Formula; Space group; Theory; Volume per atom [A^3/atom]
hexagonal Sc3Zr2In3; P63/mcm; ML-r2SCAN meta-GGA; 23.4
monoclinic Sn3O4N2H2; C2/c; ML-r2SCAN+rVV10; 12.1
tetragonal SmV2Ge9; P4/mmm; ML-r2SCAN meta-GGA; 17.9
orthorhombic ScLaFe4; Imma; ML-r2SCAN meta-GGA; 17.0
anti-Th3P4-type Tb4Bi3; -; ML-r2SCAN+rVV10; 29.3
TiMn7Ni8As8; F-43m; ML-r2SCAN meta-GGA; 14.6
Sn2SiO7; I-4m2; ML-r2SCAN+rVV10; 12.7
TiAl3; P63/mmc; ML-r2SCAN meta-GGA; 15.7